Machine-learning estimates, not calculations

Compound & Space group & Case & Theory & Remark & Result \\
\hline
wurtzite AlN & - & arsenic–selenium defect pair (As$_{Al}$–Se$_{N}$) & estimated HSE06 & - & complex binding energy (neutral pair from neutral constituents, positive means attraction) 1.8 eV \\
4H-SiC & P6$_{3}$mc, No. 186 & zirconium–beryllium defect pair (Zr$_{Si}$–Be$_{i}$) & ML-estimated HSE06 & - & complex binding energy ((Zr$_{Si}$–Be$_{i}$)$^{-1}$ formed from Zr$_{Si}^{-1}$ + Be$_{i}^{0}$, positive means attraction) 0.88 eV \\
rutile SnO$_{2}$ & - & indium–scandium defect pair (In$_{Sn}$–Sc$_{Sn}$) & ML-predicted HSE06 & shallow levels aren't counted & ε(-2/-1) − E$_{v}$ 1.5 eV \\
α-quartz SiO$_{2}$ & P3$_{2}$21, No. 154 & beryllium–germanium defect pair (Be$_{Si}$–Ge$_{Si}$) & ML-HSE06 & shallow levels aren't counted & donor ionization energy (0/+1) 7.39 eV \\
MgO & Fm-3m & S migration by the interstitial mechanism, rock-salt, charge -2 & ML-r2SCAN & - & migration barrier 1.88 eV \\
β-Ga$_{2}$O$_{3}$ & - & indium–antimony defect pair (In$_{Ga}$–Sb$_{Ga}$) & ML-HSE06 & - & complex binding energy ((In$_{Ga}$–Sb$_{Ga}$)$^{+2}$ formed from In$_{Ga}^{0}$ + Sb$_{Ga}^{+2}$, positive means attraction) -0.01 eV \\
HfSiO4 & I41/amd & In on Si's site next to Sr on Si's site & ML-predicted HSE06 & shallow levels aren't counted & acceptor ionization energy (-1/0) 1.22 eV \\
tetragonal ZrO$_{2}$ & P4$_{2}$/nmc, No. 137 & interstitial ruthenium (Ru$_{i}$) diffusion, q = +2 & ML-estimated r2SCAN & - & migration barrier 2.44 eV \\
zinc-blende GaAs & F-43m & Ta on Ga's site next to a vacancy of As & surrogate HSE06 & - & complex binding energy ((Ta$_{Ga}$–V$_{As}$)$^{+2}$ formed from Ta$_{Ga}^{+1}$ + V$_{As}^{+1}$, positive means attraction) 0.5 eV \\
2H-WSe$_{2}$ & - & oxygen–tantalum defect pair (O$_{Se}$–Ta$_{W}$) & estimated HSE06 & shallow levels aren't counted & E$_{c}$ − ε(-1/0) 1.38 eV \\
monoclinic HfO$_{2}$ & - & boron–lutetium defect pair (B$_{Hf}$–Lu$_{Hf}$) & ML-estimated HSE06 & - & complex binding energy (neutral pair from neutral constituents, positive means attraction) 1.39 eV \\
ZnGaInO$_{4}$ & P2/m, No. 10 & sodium–tantalum defect pair (Na$_{Zn}$–Ta$_{Zn}$), an ordered alloy & ML-estimated HSE06 & shallow levels aren't counted & ε(+1/+2) − E$_{v}$ 2.74 eV \\
beta-Si$_{3}$N$_{4}$ & P6$_{3}$/m, No. 176 & gallium–tin defect pair (Ga$_{Si}$–Sn$_{Si}$) & surrogate HSE06 & - & complex binding energy ((Ga$_{Si}$–Sn$_{Si}$)$^{-1}$ formed from Ga$_{Si}^{-1}$ + Sn$_{Si}^{0}$, positive means attraction) -0.09 eV \\
zinc-blende AlAs & F-43m & Be on Al's site next to interstitial Fe & estimated HSE06 & shallow levels aren't counted & E$_{c}$ − ε(-1/0) 0.54 eV \\
GaN & P63mc & Mo migration by the interstitial mechanism, wurtzite, charge +4 & surrogate HSE06 & - & migration barrier 1.79 eV \\
diamond-cubic Ge & Fd-3m & C on Ge's site next to interstitial Na & surrogate HSE06 & - & complex binding energy (Fermi level at the valence band maximum, positive means attraction) -0.13 eV \\
zinc-blende SiGe & F-43m & K on Ge's site next to Y on Ge's site, an ordered alloy & surrogate HSE06 & - & complex binding energy ((K$_{Ge}$–Y$_{Ge}$)$^{-1}$ formed from K$_{Ge}^{0}$ + Y$_{Ge}^{-1}$, positive means attraction) 0.54 eV \\
h-BN & - & potassium–vacancy defect pair (K$_{B}$–V$_{B}$) & ML-estimated HSE06 & shallow levels aren't counted & E$_{c}$ − ε(-3/-2) 0.8 eV \\
sapphire (Al$_{2}$O$_{3}$) & - & arsenic–lanthanum defect pair (As$_{Al}$–La$_{Al}$) & estimated HSE06 & shallow levels aren't counted & ε(-2/0) − E$_{v}$ 5.92 eV \\
bixbyite In$_{2}$O$_{3}$ & Ia$\bar{3}$, No. 206 & hafnium–tin defect pair (Hf$_{In}$–Sn$_{In}$) & ML-HSE06 & - & complex binding energy (Fermi level in the middle of the gap, positive means attraction) -0.34 eV \\
rutile GeO$_{2}$ & P4$_{2}$/mnm, No. 136 & fluorine–potassium defect pair (F$_{O}$–K$_{i}$) & ML-predicted HSE06 & shallow levels aren't counted & ε(0/+2) − E$_{v}$ 3.64 eV \\
cubic Sc2O3 & Ia-3 & Ta on Sc's site next to interstitial Be & estimated HSE06 & shallow levels aren't counted & ε(0/+1) − E$_{v}$ 4.7 eV \\
rock-salt TiN & Fm$\bar{3}$m, No. 225 & migration of the P$_{Ti}$–V$_{Ti}$ pair & ML-estimated r2SCAN & - & migration barrier 3.5 eV \\
sphalerite-type CdTe & - & indium–cobalt defect pair (In$_{Cd}$–Co$_{i}$) & ML-HSE06 & - & complex binding energy (Fermi level at the conduction band minimum, positive means attraction) -0.23 eV \\
bcc Mo & Im$\bar{3}$m, No. 229 & migration of the La$_{Mo}$–V$_{Mo}$ pair & ML-predicted r2SCAN & - & migration barrier 1.79 eV \\
rutile TiO$_{2}$ & P4$_{2}$/mnm, No. 136 & interstitial fluorine (F$_{i}$) diffusion, q = -1 & surrogate r2SCAN & - & migration barrier 0.61 eV \\
wurtzite BeO & - & chlorine–copper defect pair (Cl$_{O}$–Cu$_{Be}$) & estimated HSE06 & - & complex binding energy ((Cl$_{O}$–Cu$_{Be}$)$^{+1}$ formed from Cl$_{O}^{+1}$ + Cu$_{Be}^{0}$, positive means attraction) 0.85 eV \\
fluorite CaF$_{2}$ & - & niobium–hydrogen defect pair (Nb$_{Ca}$–H$_{i}$) & surrogate HSE06 & shallow levels aren't counted & ε(-2/-1) − E$_{v}$ 9.17 eV \\
WC-type TaN & P$\bar{6}$m2, No. 187 & migration of the In$_{N}$–V$_{N}$ pair & ML-estimated r2SCAN & - & migration barrier 4.97 eV \\
wurtzite ZnO & P63mc & Nb on Zn's site next to Zr on Zn's site & ML-predicted HSE06 & - & complex binding energy (neutral pair from neutral constituents, positive means attraction) -0.34 eV \\
diamond cubic Si & - & vanadium interstitial next to a vanadium interstitial & ML-estimated HSE06 & - & complex binding energy ((vanadium$_{i}$–vanadium$_{i}$)$^{+1}$ formed from vanadium$_{i}^{0}$ + vanadium$_{i}^{+1}$, positive means attraction) 1.26 eV \\
ZrHfO$_{4}$ & Pc, No. 7 & arsenic–iron defect pair (As$_{Zr}$–Fe$_{Hf}$), an ordered alloy & ML-HSE06 & - & complex binding energy (neutral pair from neutral constituents, positive means attraction) 3.02 eV \\